Predictions of a model fitted to DFT

[ML-r2SCAN meta-GGA] AlGaN2(0001) covered by Ta5Si3: specific interfacial energy = 2.2 J m⁻²
[ML-r2SCAN meta-GGA] Ge(110) covered by Ca5Ag3: specific interfacial energy = -0.7 J m⁻²
[ML-r2SCAN meta-GGA] 3C-SiC(110) covered by Hf3Si2: specific interfacial energy = 2.1 J m⁻²
[ML-r2SCAN meta-GGA] InGaP2(110) covered by Zr2Pd: specific interfacial energy = -0.8 J m⁻²
[ML-r2SCAN meta-GGA] c-BN(001) covered by WIr3: specific interfacial energy = 4.7 J m⁻²
[ML-r2SCAN meta-GGA] AlAs(001) covered by YC2: specific interfacial energy = -0.1 J m⁻²
[ML-r2SCAN meta-GGA] O-terminated diamond(100) covered by YCu5: specific interfacial energy = -4.2 J m⁻²
[ML-r2SCAN meta-GGA] AlAs(001) covered by Pd2As: specific interfacial energy = 0.6 J m⁻²
[ML-r2SCAN meta-GGA] AlGaN2(0001) covered by Ti3Ir: specific interfacial energy = -1.0 J m⁻²
[ML-r2SCAN meta-GGA] TiSi on ZnSe(001): specific interfacial energy = 0.5 J m⁻²
[ML-r2SCAN meta-GGA] AlN(0001) covered by PdCu3: specific interfacial energy = 2.0 J m⁻²
[ML-r2SCAN meta-GGA] Be4B on ZnTe(110): specific interfacial energy = 1.4 J m⁻²
[ML-r2SCAN meta-GGA] β-Ga2O3(-201) covered by V3Ir: specific interfacial energy = 0.1 J m⁻²
[ML-r2SCAN meta-GGA] O-terminated diamond(111) covered by MgLa: specific interfacial energy = -6.1 J m⁻²
[ML-r2SCAN meta-GGA] BAs(001) covered by Pd2Si: specific interfacial energy = 1.0 J m⁻²
[ML-r2SCAN meta-GGA] F-terminated diamond(100) covered by Ni5Ga3: specific interfacial energy = -2.7 J m⁻²
[ML-r2SCAN meta-GGA] AlN(000-1) covered by ErGa2: specific interfacial energy = 1.7 J m⁻²
[ML-r2SCAN meta-GGA] In2AsP(110) covered by MoB: specific interfacial energy = 1.7 J m⁻²
[ML-r2SCAN meta-GGA] Ge(100) covered by Mo3P: specific interfacial energy = 1.2 J m⁻²
[ML-r2SCAN meta-GGA] GaSb(110) covered by VPt3: specific interfacial energy = 0.1 J m⁻²
[ML-r2SCAN meta-GGA] BP(001) covered by NbS: specific interfacial energy = 0.7 J m⁻²
[ML-r2SCAN meta-GGA] AlAs(110) covered by Re: specific interfacial energy = 1.6 J m⁻²
[ML-r2SCAN meta-GGA] TaNi2Ga on Si(001), with segregated O: specific interfacial energy = -0.3 J m⁻²
[ML-r2SCAN meta-GGA] NbCrN on ZnO(000-1): specific interfacial energy = -2.4 J m⁻²